{"compound": "monoclinic PbZr7O16", "space_group": "P2, no. 3", "system": "(100) facet", "method": "ML-r²SCAN", "γ_surf [J m⁻²]": 1.35}
{"compound": "SiC2N4(100) on an AlAs(110) substrate", "method": "ML-r2SCAN+rVV10 with HSE06 band edges", "valence band offset Ev(film) − Ev(substrate) [eV]": -1.74}
{"compound": "CrSF", "space_group": "Cmcm", "method": "ML-r2SCAN+rVV10", "average electron effective mass [m_0]": 0.85}
{"compound": "amorphous Ti25.5Sr10.4Y1.1O63", "method": "ML-r²SCAN", "remark": "a learned potential made the glass", "static dielectric constant": 21.8}
{"compound": "PbS(111) on a rhombohedral Al2O3(01-12) substrate, fit 2", "method": "ML-r2SCAN+rVV10 with HSE06 band edges", "valence band offset Ev(film) − Ev(substrate) [eV]": 3.78}
{"compound": "amorphous germanium-antimony-selenium-sulfur (14 at.% Ge, 14 at.% Sb, 58 at.% Se and 14 at.% S)", "method": "an ML model of a learned potential", "mass density ρm [g/cm3]": 4.21}
{"compound": "orthorhombic SrGa2Se4", "space_group": "Fddd, no. 70", "method": "ML-r2SCAN+rVV10", "E_f [eV/atom]": -1.24}
{"compound": "hexagonal MgRu2Se5", "space_group": "P63/mmc, no. 194", "method": "ML-r2SCAN+rVV10", "estimated energy gap [eV]": 0.00}
{"compound": "hexagonal NbRuLi", "space_group": "P-62m, no. 189", "method": "ML-r²SCAN", "ħω_p [eV]": 2.96}
{"compound": "orthorhombic ordered CaSe0.5S0.5", "space_group": "C2221, no. 20", "system": "Ca vacancy (V_Ca) diffusion, ion charge: 2, path: the easiest", "method": "ML-HSE06 on a learned potential's paths", "migration barrier [eV]": 1.22}
{"compound": "rhombohedral Zr4MnSb3PIr3", "space_group": "R-3m, no. 166", "method": "ML-r²SCAN", "shear modulus G [GPa]": 66}
{"compound": "crystalline Mo3Ni/amorphous HfO2 interface, with 4.5 interfacial O atoms per nm²", "method": "ML-r²SCAN", "remark": "a learned potential made the glass", "unrelaxed work of separation [J m⁻²]": 2.82}
{"compound": "Os(0001)/LiTaO3(11−20)", "method": "ML-r2SCAN+rVV10 with HSE06 band edges", "barrier height ΦBn [eV]": 1.81}
{"compound": "tetragonal Bi2PdO4", "space_group": "P4/ncc, no. 130", "system": "(110) facet, from the bulk band edges", "method": "ML-r²SCAN", "E_vac − E_VBM [eV]": 3.44}
{"compound": "orthorhombic Ra3Ca9Pd8S4", "space_group": "Cmmm, no. 65", "method": "ML-r2SCAN, from the Fermi surface", "average plasma frequency [eV]": 1.72}
{"compound": "cubic Ca4As3", "space_group": "I-43d, no. 220", "method": "ML-r²SCAN", "shear modulus G [GPa]": 24.8}
{"compound": "Al3Sc(111)/SnO2(110)", "method": "ML-r2SCAN+rVV10 with HSE06 band edges", "barrier height ΦBn [eV]": -0.50}
{"compound": "Cd6In3Ag3S8O4", "space_group": "Pmn21", "method": "ML-r²SCAN", "remark": "without LO-TO splitting", "highest phonon wavenumber at q = 0 (without LO–TO splitting) [cm-1]": 548}
{"compound": "amorphous Ga2La2O5/GaSb interface", "method": "ML-r2SCAN with hybrid band edges", "remark": "a learned potential made the glass; this method failed a lab check", "conduction band offset Ec(insulator) − Ec(semiconductor) [eV]": 1.65}
{"compound": "amorphous platinum-germanium-arsenic-tellurium (33 at.% Pt, 13 at.% Ge, 46 at.% As and 8 at.% Te)", "method": "ML-r2SCAN+D3", "remark": "a learned potential made the glass", "estimated Eg excluding tail states [eV]": 1.86}
{"compound": "triclinic SrSb7Ti6Se24", "space_group": "P1, no. 1", "method": "ML-HSE", "estimated energy gap [eV]": 0.55}
{"compound": "SrCuAs(10-12) on a CuGaSe2(110) substrate", "method": "ML-r2SCAN+rVV10 with HSE06 band edges", "valence band offset Ev(film) − Ev(substrate) [eV]": 0.95}
{"compound": "rhombohedral Ca4ZnBr10", "space_group": "R-3m, no. 166", "method": "ML-HSE", "estimated energy gap [eV]": 4.53}
{"compound": "monoclinic Ba3Sr2CaSn4Ge2Sb12", "space_group": "Pm, no. 6", "method": "ML-r²SCAN", "E_f [eV/atom]": -0.61}